Approximate values from a learned model for possibly hypothetical materials (not calculations):

| crystal | space group | system | method | remark | result |
|---|---|---|---|---|---|
| BaCu2GeS4 | I222, No. 23 | (010) surface plane, from the bulk band edges | ML-DFT (r2SCAN) | - | ionization energy 5.0 eV |
| Ir(111) on LaGaO3(100) (orthorhombic perovskite structure) | - | - | ML-r2SCAN+rVV10 with HSE06 band edges | - | electron barrier 2.5 eV |
| SrMn(CO3)2 | R32, No. 155 | - | ML-r2SCAN+U | without LO-TO splitting | highest zone-center phonon 1425 cm⁻¹ |
| B24Fe67Hf9 metallic glass | - | - | ML-DFT (r2SCAN) | a learned potential made the glass | formation energy 0.0 eV/atom |